Estimated by a model fitted to DFT

At the surrogate HSE06 hybrid DFT level, Hf-site Al next to a Hf-site vacancy (Al_Hf–V_Hf) in monoclinic HfO2 (remark: shallow levels aren't counted) shows a (-3/-5) defect level above the top of the valence band of 2.46 eV.
According to ML-estimated HSE06 hybrid DFT, Si-site C next to Ge-site S (C_Si–S_Ge) in zincblende SiGe (atomically ordered alloy) (remark: shallow levels aren't counted) has a (+1/0) defect level above the top of the valence band of 0.52 eV.
At the estimated HSE06 hybrid DFT level, O-site As next to Zr-site C (As_O–C_Zr) in m-ZrO2 (remark: shallow levels aren't counted) shows a (-3/-5) defect level above the top of the valence band of 5.15 eV.
According to ML-estimated HSE06 hybrid DFT, interstitial Co next to interstitial Si in diamond cubic Si (space group Fd-3m) (remark: shallow levels aren't counted) has a (+1/0) defect level above the top of the valence band of 0.56 eV.
According to surrogate HSE06 hybrid DFT, Sc-site W next to a Cu interstitial defect (W_Sc–Cu_i) in cubic Sc2O3 (space group Ia-3) (remark: shallow levels aren't counted) has a (+1/0) defect level above the top of the valence band of 4.58 eV.
At the ML-estimated HSE06 hybrid DFT level, Si-site Ge next to a C interstitial defect (Ge_Si–C_i) in low quartz (SiO2) (remark: shallow levels aren't counted) shows a (+1/0) defect level above the top of the valence band of 3.31 eV.
At the ML-HSE06 hybrid DFT level, In-site Be next to In-site Zr (Be_In–Zr_In) in c-In2O3 (remark: shallow levels aren't counted) shows a (+2/+1) defect level above the top of the valence band of 0.59 eV.
At the ML-predicted HSE06 hybrid DFT level, Se-site Te next to a Se-site vacancy (Te_Se–V_Se) in 2H-WSe2 (space group P63/mmc) (remark: shallow levels aren't counted) shows a (0/-1) defect level above the top of the valence band of 1.08 eV.
At the ML-predicted HSE06 hybrid DFT level, Ga-site Fe next to As-site Si (Fe_Ga–Si_As) in ZB GaAs (remark: shallow levels aren't counted) shows a (-1/-2) defect level above the top of the valence band of 1.07 eV.
According to ML-predicted HSE06 hybrid DFT, Ta on Ga's site next to Zn on Ga's site in β-Ga2O3 (space group C2/m) (remark: shallow levels aren't counted) has a (+2/+1) defect level above the top of the valence band of 0.27 eV.
According to ML-predicted HSE06 hybrid DFT, Si-site Al next to a F interstitial defect (Al_Si–F_i) in 4H-SiC (remark: shallow levels aren't counted) has a (0/-2) defect level above the top of the valence band of 1.59 eV.
At the ML-predicted HSE06 hybrid DFT level, Al on C's site next to interstitial Na in C (space group Fd-3m) (remark: shallow levels aren't counted) shows a (+1/0) defect level above the top of the valence band of 0.4 eV.